# Surrogate-model predictions for known or invented materials (not simulated directly)

Rb3Sr2USe6 (space group P2_1, No. 4); ML-r²SCAN+rVV10; effective mass of electrons: 9.3 m_0
W solute in Pd at 550 K; ML-r2SCAN; intergranular segregation free energy: -0.16 eV
Mg$_2$USn$_3$Po$_8$O$_2$ (space group C2); ML-r2SCAN; electronic dielectric constant: 16.1
KCaTe$_2$ (space group P$\bar{1}$); ML-HSE06; predicted electronic band gap: 1.55 eV
SnAsSe (space group P$\bar{1}$), temperature: 300; ML-r²SCAN+rVV10; average LTC at room temperature excluding isotope scattering, from r2SCAN Boltzmann transport calculations: 2.88 W/m·K
Nb5Te4 on Si(001); ML-r²SCAN with HSE06 band edges (remark: this method failed a lab check); electron barrier height: 0.44 eV
amorphous Ga8Ge6Sb4Te82; an ML model of a learned potential; ρ$_{mass}$: 5.62 g/cm³
InN (space group Fm-3m), In migration by the vacancy mechanism, charge: 3, path: the easiest; ML-r²SCAN on a learned potential's paths; migration energy barrier: 1.60 eV
Ca$_2$CuPdAu$_2$ (space group C2/m); ML-r2SCAN; K$_0$: 79 GPa
Tl$_9$Ru$_{12}$W$_2$O$_{44}$ (space group C222$_1$); ML-r2SCAN; predicted electronic band gap: 0.00 eV
As (space group R$\bar{3}$m), dilute La impurity; ML-r²SCAN+rVV10; dissolution energy from the elemental solute: -1.12 eV
Ca$_3$Mn$_2$Ga$_2$Co$_3$Pd$_7$Pt$_7$ (space group P2/m); ML-r2SCAN; K$_0$: 146 GPa
FeAgTeSe (space group Pm); ML-HSE06; electronic dielectric constant: 10.6
Si(100)–RhBi interface, with Ge segregated at the interface; ML-r2SCAN; specific interfacial energy: -0.36 J m⁻²
Cu$_3$AsS (space group P2$_1$/m), (001) facet; ML-r²SCAN+rVV10; E$_{vac}$ − E$_F$: 5.26 eV
amorphous SiO$_2$/HfO$_2$ stack with an oxide layer whose cations are 75% titanium and 25% tellurium; ML-r2SCAN (remark: a learned potential made the glass; this method failed a lab check; the HfO2 is largely crystalline); V$_{th}$ shift: -0.370 V